K3TeO (space group Cm), (010) surface by ML-r2SCAN+rVV10 => ionization energy 2.57 eV
orthorhombic Ga4Ge4La3 (space group #71) by ML-r2SCAN+rVV10, quasi-harmonic to first order => mean linear thermal expansion at 300 K by r2SCAN 15.6 10⁻⁶/K
ThAl3 (space group P63/mmc), (11-24) surface by ML-r2SCAN+rVV10 => surface energy 1.48 J/m2
Ni5Bi2 (space group C2/m) by ML-r²SCAN => energy of formation 0.12 eV/atom